Estimated by a model fitted to DFT

ML-estimated r2SCAN+rVV10 run on Pt (001)/NaTaO₃ (001) (remark: this method failed a lab check: a work of adhesion's change between two substrates) finished: separation work = 1.14 J m⁻²
ML-estimated r2SCAN+rVV10 run on orthorhombic BaPd (010)/monoclinic MgV₂O₆ (001) stack (remark: this method failed a lab check: work of separation) finished: ideal work of separation (W_sep) = 1.39 J m⁻²
ML-estimated r2SCAN+rVV10 run on cubic YIr₂ (111)/tetragonal Sr₂ZnN₂ (001) stack (remark: this method failed a lab check: work of separation) finished: ideal work of separation (W_sep) = 1.89 J m⁻²
ML-estimated r2SCAN+rVV10 run on tetragonal Ta₂B (101)/orthorhombic Zr₃AlN (001) stack finished: ideal work of separation (W_sep) = 3.69 J m⁻²
ML-estimated r2SCAN+rVV10 run on face-centered cubic Al (111)/cubic CoGa (110) stack finished: ideal work of separation (W_sep) = 2.71 J m⁻²
ML-estimated r2SCAN+rVV10 run on I4/m Ti5Te4(100) on Cmcm ScGe(111) finished: ideal work of separation (W_sep) = 0.8 J m⁻²
ML-estimated r2SCAN+rVV10 run on D8m W₅Si₃ (110)/tetragonal CuGaTe₂ (110) stack (remark: this method failed a lab check: work of separation) finished: ideal work of separation (W_sep) = 2.16 J m⁻²
ML-estimated r2SCAN+rVV10 run on hexagonal V₂AlC (0001)/M-GdNbO₄ (110) stack (remark: this method failed a lab check: work of separation) finished: ideal work of separation (W_sep) = 2.06 J m⁻²
ML-estimated r2SCAN+rVV10 run on rhombohedral RbLaO₂ (101̄4)/orthorhombic BaSiN₂ (010) stack finished: ideal work of separation (W_sep) = 0.47 J m⁻²
ML-estimated r2SCAN+rVV10 run on hexagonal MoP (101̄0)/cubic Cu₃TaSe₄ (110) stack (remark: this method failed a lab check: work of separation) finished: ideal work of separation (W_sep) = 0.76 J m⁻²
ML-estimated r2SCAN+rVV10 run on P63/mmc MoSe2(0001) on F-43m CdS(110) finished: ideal work of separation (W_sep) = 0.28 J m⁻²
ML-estimated r2SCAN+rVV10 run on cubic LaPt₂ (111)/cubic perovskite SrMnO₃ (111) stack (remark: this method failed a lab check: work of separation) finished: ideal work of separation (W_sep) = 3.69 J m⁻²
ML-estimated r2SCAN+rVV10 run on full-Heusler Co₂MnSn (100)/tetragonal FePt (101) stack finished: ideal work of separation (W_sep) = 4.03 J m⁻²
ML-estimated r2SCAN+rVV10 run on A15 Nb₃Te (110)/cubic Ir₃Ge₇ (110) stack finished: ideal work of separation (W_sep) = 4.29 J m⁻²
ML-estimated r2SCAN+rVV10 run on hexagonal LiPd (0001)/tetragonal TlInTe₂ (110) stack (remark: this method failed a lab check: work of separation) finished: ideal work of separation (W_sep) = 1.66 J m⁻²
ML-estimated r2SCAN+rVV10 run on L12 Ni₃Si (100)/body-centered cubic V (100) stack finished: ideal work of separation (W_sep) = 4.95 J m⁻²